# A fitted model's guesses (not simulated directly)

Compound & Functional & Interface dipole [eV] \\
\hline
Cmcm CrB(010)/Fd$\bar{3}$m La$_2$Sn$_2$O$_7$(100) junction & ML-r²SCAN+rVV10 & 1.3 \\